Calculated results with some random noise added

Q: What does approximate HSE06 hybrid DFT give for a molybdenum divacancy (VMo–VMo) in 2H-molybdenum disulfide (remark: v_Mo–v_Mo(-1) can rearrange into a lower defect; v_Mo–v_Mo can rearrange into a lower defect; the host may rearrange around v_Mo–v_Mo(-1))?
A: The transition level below conduction band (0/-1) is 0.78 eV.

Q: What does approximate HSE06 hybrid DFT give for the Bi–C complex (BiGe–CGe) in diamond-cubic germanium?
A: The binding energy (positive if they attract) (Bi_Ge(+1) + C_Ge(0) + e⁻ → Bi_Ge–C_Ge(0)) is 0.42 eV.

Q: What does approximate HSE06 hybrid DFT give for a zinc divacancy (VZn–VZn) in cubic zinc selenide (remark: v_Zn–v_Zn can rearrange into a lower defect)?
A: The transition level above valence band (-3/-4) is 1.79 eV.

Task: estimate the approximate HSE06 hybrid DFT result for the F–F complex (F_C–F_i) in 4H-silicon carbide.
Answer: binding energy (positive if they attract) (Fermi level at mid-gap) 4.19 eV